ML estimates for possibly hypothetical materials

ML-HSE06 hybrid DFT run on K2PdF4 in P21/c, (11-1) surface, from the bulk band edges finished: EA = 2.62 eV
ML-HSE06 hybrid DFT run on CuF₄Mn (1 2 2) surface in P1̄, from the bulk band edges finished: EA = 5.03 eV
ML-HSE06 hybrid DFT run on Bi2O3 in Cmcm, (113) surface, from the bulk band edges finished: EA = 2.77 eV
ML-r2SCAN meta-GGA run on N₂PRb (101̄1) surface in P3̄, from the bulk band edges finished: EA = -0.45 eV
ML-r2SCAN+U run on Y2NiPtO6 in P21/c, (100) surface, from the bulk band edges finished: EA = 2.74 eV
ML-r2SCAN meta-GGA run on BiFO₂Ra (1 0 1̄) surface in P2₁/m, from the bulk band edges finished: EA = 1.66 eV
ML-HSE06 hybrid DFT run on Cu2NiSnO4 in P2/m, (100) surface, from the bulk band edges finished: EA = 3.84 eV
ML-r2SCAN meta-GGA run on F₃O₃Rb₃W (101̄1) surface in R3, from the bulk band edges finished: EA = 0.88 eV